| compound | space group | case | theory | remark | result |
|---|---|---|---|---|---|
| Ca₆Fe₇O₁₆ (calcium iron oxide) | I4̄3d | Ca vacancy (v_{Ca}) diffusion, path: the easiest | ML-r²SCAN on a learned potential's paths | - | migration energy 1.3 eV |
| ordered Sr₀.₅Ca₀.₅FeSiO₄ | Pnma | 300 K | ML-r²SCAN+U | - | κL (isotopically pure) 2.5 W/m-K |
| intermetallic GaPtIr₂ | Pmmn | - | ML-r²SCAN | - | predicted bandgap 0.0 eV |
| Ba₂ZnS₂F₂ | P4̄m2 | - | ML-r²SCAN | without LO-TO splitting | highest phonon wavenumber at q = 0 (without LO–TO splitting) 320 cm^-1 |